# Estimates from a network trained on simulations for possibly hypothetical materials (not calculations)

| formula | functional | remark | result |
|---|---|---|---|
| non-crystalline Si27.5Sr13.5O40.1N18.9 | ML-HSE06 | a learned potential made the glass | predicted band gap E_g including band-tail states 4.22 eV |
| amorphous Ge18Sb10Te53Se19 | ML-r2SCAN+D3 | a learned potential made the glass | predicted E_g excluding tail states 1.08 eV |
| amorphous Al50Si45Sc5 oxide | ML-r²SCAN | a learned potential made the glass | predicted band gap E_g including band-tail states 4.40 eV |
| amorphous Si81La12Mg7 oxynitride with 26% N | ML-HSE06 | a learned potential made the glass | predicted band gap E_g including band-tail states 4.58 eV |
| amorphous Ta43As36Mg11Ti10 oxide | ML-HSE06 | a learned potential made the glass | predicted band gap E_g including band-tail states 4.50 eV |
| non-crystalline Si-S (44 at.% S, balance Si) | ML-HSE06 | a learned potential made the glass | predicted E_g excluding tail states 2.53 eV |
| amorphous S74Ta26 oxynitride with 9% N | ML-r²SCAN | a learned potential made the glass | predicted band gap E_g including band-tail states 2.86 eV |
| amorphous Sr62Si27Ta11 oxynitride with 15% N | ML-HSE06 | a learned potential made the glass | predicted band gap E_g including band-tail states 3.96 eV |
| non-crystalline Si27Al9.9Ti1.1O43.3N18.6 | ML-HSE06 | a learned potential made the glass | predicted band gap E_g including band-tail states 3.73 eV |
| non-crystalline Si17.5Ti13.7Al6.9O40.2N21.7 | ML-HSE06 | a learned potential made the glass | predicted band gap E_g including band-tail states 3.01 eV |
| non-crystalline aluminum tantalum oxide (Al0.74Ta0.26O1.76) | ML-HSE06 | a learned potential made the glass | predicted band gap E_g including band-tail states 5.06 eV |
| non-crystalline Si31.3Y2.5Al1.8O55.4N9 | ML-r²SCAN | a learned potential made the glass | predicted band gap E_g including band-tail states 3.95 eV |
| non-crystalline Se-Ge-Ga-Al (29 at.% Ge, 13 at.% Ga and 9 at.% Al, balance Se) | ML-r2SCAN+D3 | a learned potential made the glass | predicted E_g excluding tail states 1.67 eV |
| amorphous Se80Mg20 oxynitride with 27% N | ML-r²SCAN | a learned potential made the glass | predicted band gap E_g including band-tail states 2.41 eV |
| amorphous Ge89Ta11 oxide | ML-HSE06 | a learned potential made the glass | predicted band gap E_g including band-tail states 4.90 eV |
| non-crystalline Si24.91Al9.96Y2.68Ti0.77O44.41N17.27 | ML-HSE06 | a learned potential made the glass | predicted band gap E_g including band-tail states 4.11 eV |